Estimated by a model fitted to DFT

[ML-r2SCAN+rVV10] P4/mmm MnIr(101) on F-43m CdTe(100) (remark: this method failed a lab check: work of separation): ideal work of separation (W_sep) = 1.6 J/m^2
[ML-r2SCAN+rVV10] Cmcm FeAl₆(111) covered by P4/mcc NbTe₄(100): ideal work of separation (W_sep) = 1 J/m^2
[ML-r2SCAN+rVV10] I4/mcm V₅Si₃(100) covered by Im3̄m Li(110): ideal work of separation (W_sep) = 2.2 J/m^2
[ML-r2SCAN+rVV10] Pm3̄n Mo₃Ge(100) covered by I4/mcm Nb₅Si₃(100): ideal work of separation (W_sep) = 4.4 J/m^2
[ML-r2SCAN+rVV10] R3̄m LiRhO₂(101̄4) covered by Pm3̄m RuAl(110) (remark: this method failed a lab check: work of separation): ideal work of separation (W_sep) = 2.7 J/m^2
[ML-r2SCAN+rVV10] P4̄m2 Ga₂AsP(001) [zincblende (100)] covered by Fm3̄m TiC(100) (remark: this method failed a lab check: work of separation): ideal work of separation (W_sep) = 1.1 J/m^2
[ML-r2SCAN+rVV10] Pmmn RuB₂(100) covered by Fm3̄m PrH₂(111): ideal work of separation (W_sep) = 2.4 J/m^2
[ML-r2SCAN+rVV10] R3̄m Bi(0001) covered by P4/mmm TiAlN₂(001) [rock salt (100)]: ideal work of separation (W_sep) = 1 J/m^2
[ML-r2SCAN+rVV10] F4̄3m InSb(111)A covered by Fd3̄m ScNi₂(111) (remark: this method failed a lab check: work of separation): ideal work of separation (W_sep) = 2.3 J/m^2
[ML-r2SCAN+rVV10] Ibam SiS₂(100) covered by Imm2 Cu₂SnTe₃(121) (remark: this method failed a lab check: work of separation): ideal work of separation (W_sep) = 0.2 J/m^2
[ML-r2SCAN+rVV10] P6₃/mcm Y₅Si₃(101̄0) covered by Fd3̄m LiGa(110): ideal work of separation (W_sep) = 1.9 J/m^2
[ML-r2SCAN+rVV10] Fm3̄m Al(111) covered by Fd3̄m YPt₂(111): ideal work of separation (W_sep) = 3.9 J/m^2
[ML-r2SCAN+rVV10] P6₃/mmc Zn(101̄0) covered by Pm3̄m TbMg(100): ideal work of separation (W_sep) = 2.3 J/m^2
[ML-r2SCAN+rVV10] F4̄3m ZnS(110) covered by Pm3̄m TiTc(111) (remark: this method failed a lab check: work of separation): ideal work of separation (W_sep) = 2.3 J/m^2
[ML-r2SCAN+rVV10] Fm-3m Al(110) on Fm-3m TiN(100): ideal work of separation (W_sep) = 1.2 J/m^2
[ML-r2SCAN+rVV10] P42/mnm MgF2(100) on I41/amd YPO4(100): ideal work of separation (W_sep) = 0.8 J/m^2